Estimates from a network trained on simulations for known or invented materials (not first-principles results).

ML-r2SCAN+rVV10 gives Cr(110)/WO2(111) (remark: this method failed a lab check) an interface separation energy of 2.60 J/m². an ML model of the study of adsorption in HSE06+D4 (starting from r2SCAN's structures) gives a Ti2IrPd5(111) slab [Pbam, No. 55] an E_ads of OH (HSE06+D4) of -1.33 eV. an ML model of a dielectric-dependent hybrid+SOC predicts that β-Al1.25Ga0.75O3/β-Al0.5In0.25Ga1.25O3 on β-Al0.5In0.25Ga1.25O3(010) (remark: this method failed a lab check) has an Ev(β-Al1.25Ga0.75O3) - Ev(β-Al0.5In0.25Ga1.25O3) of -0.16 eV. ML-HSE06 gives a-Ga21As20S59 (at.%) (remark: a learned potential made the glass) an estimated electronic band gap ignoring tail states of 2.45 eV.